Estimates for ideal, clean interfaces

According to ML-predicted r2SCAN+rVV10, a Nb (110) coating on TiSi2 (010) (C49 structure) (remark: this method has passed no lab check, and failed one on pairs that react) has a work of separation of 4.03 J m-2.
At the ML-predicted r2SCAN+rVV10 level, P6/mmm FeSn(10-10) on P-4m2 AlGaAs2(100) [zincblende (110)] (remark: this method failed a lab check: work of separation) shows a work of separation of 1.18 J m-2.
At the ML-predicted r2SCAN+rVV10 level, Fd-3m SrPd2(110) on F-43m CdSe(110) (remark: this method failed a lab check: work of separation) shows a work of separation of 1.47 J m-2.
At the ML-predicted r2SCAN+rVV10 level, hexagonal ZnO (10-10) with a tetragonal In (001) overlayer (remark: this method failed a lab check: work of separation) shows a work of separation of 1.1 J m-2.
At the ML-predicted r2SCAN+rVV10 level, Im-3m V(110) on Fm-3m LuS(100) shows a work of separation of 2.42 J m-2.
According to ML-predicted r2SCAN+rVV10, tetragonal Ta2Si (101) with a cubic Ti3InN (100) overlayer has a work of separation of 3.8 J m-2.
At the ML-predicted r2SCAN+rVV10 level, a Cu3Au (111) coating on N-terminated Ti3AlN (111) (antiperovskite type) (remark: this method has passed no lab check, and failed one on pairs that react) shows a work of separation of 2.48 J m-2.
At the ML-predicted r2SCAN+rVV10 level, cubic BAs (110) with a cubic RuAl (110) overlayer (remark: this method failed a lab check: work of separation) shows a work of separation of 2.87 J m-2.
According to ML-predicted r2SCAN+rVV10, cubic GaP (111)B with a hexagonal ZrTe (11-20) overlayer (remark: this method failed a lab check: work of separation) has a work of separation of 1.8 J m-2.
According to ML-predicted r2SCAN+rVV10, Fd-3m NdMg2(111) on Pm-3m CsBr(110) (remark: this method failed a lab check: work of separation) has a work of separation of 0.43 J m-2.
According to ML-predicted r2SCAN+rVV10, hexagonal Li3P (0001) with a hexagonal LaZn5 (10-10) overlayer (remark: this method failed a lab check: work of separation) has a work of separation of 1.2 J m-2.
According to ML-predicted r2SCAN+rVV10, cubic AlP (110) with a cubic Ta (111) overlayer (remark: this method failed a lab check: work of separation) has a work of separation of 3.11 J m-2.